* Ba2PN3 (space group Cmce): ML-r²SCAN hole mass 1.25 m_e
* NaCr2RhO8 (space group C2/m): ML-r²SCAN hole mass 2.47 m_e
* Y2Ti6Tl6SnS18 (space group C2/m): ML-r²SCAN hole mass 1.64 m_e
* Te3PdPt3WO16 (space group P-3m1): ML-r²SCAN+U hole mass 3.4 m_e
* YZrAlB2HF17 (space group P21/m): ML-r²SCAN hole mass 21.9 m_e
* NdSi3H3C3O12 (space group C2/m): ML-r²SCAN hole mass 7.2 m_e
* Ti2Si9B36C (space group Cm): ML-r²SCAN hole mass 0.85 m_e
* AuAlSeS (space group I212121): an ML model of a calculation of effective masses (r²SCAN on HSE06's structure, without spin-orbit coupling) mean hole mass 0.76 mₑ